Learned estimates of DFT results for known or invented materials

ML-r²SCAN with spin–orbit coupling run on C₁₃H₉BrF₅N (Pc, monoclinic) finished: conduction-band spin-splitting coefficient α = 0.0695 eV Å
ML-r²SCAN with spin–orbit coupling run on H6 O1 Rb1 Tc1 (P2₁/c, monoclinic) finished: conduction-band spin-splitting coefficient α = 0.0000 eV Å
ML-r²SCAN with spin–orbit coupling run on TlCdGaSiH6Ir2 (Pm) finished: conduction-band spin-splitting coefficient α = 0.4641 eV Å
ML-r²SCAN with spin–orbit coupling run on S1 Se1 (Fddd, orthorhombic) finished: conduction-band spin-splitting coefficient α = 0.0000 eV Å
ML-r²SCAN with spin–orbit coupling run on Te16H13BrN2O4Se (P-1) finished: conduction-band spin-splitting coefficient α = 0.0000 eV Å
ML-r²SCAN with spin–orbit coupling run on C2 Ca1 O4 (P2₁/c, monoclinic) finished: conduction-band spin-splitting coefficient α = 0.0000 eV Å
ML-r²SCAN with spin–orbit coupling run on C₇H₈Br₃N₄ORe (P1̄, triclinic) finished: conduction-band spin-splitting coefficient α = 0.0000 eV Å
ML-r²SCAN with spin–orbit coupling run on Ag4SiSe4 (I-4) finished: conduction-band spin-splitting coefficient α = 0.1070 eV Å
ML-r²SCAN with spin–orbit coupling run on Br2 Ni1 Se6 (P1̄, triclinic) finished: conduction-band spin-splitting coefficient α = 0.0000 eV Å
ML-r²SCAN with spin–orbit coupling run on Ba2 In2 O5 (C2/m, monoclinic) finished: conduction-band spin-splitting coefficient α = 0.0000 eV Å
ML-r²SCAN with spin–orbit coupling run on ordered Ca₀.₅Sr₀.₅Cl₂ (R3̄m, rhombohedral) finished: conduction-band spin-splitting coefficient α = 0.0000 eV Å
ML-r²SCAN with spin–orbit coupling run on ordered Ba₀.₇₅Sr₀.₂₅O (Pm3̄m, cubic) finished: conduction-band spin-splitting coefficient α = 0.0000 eV Å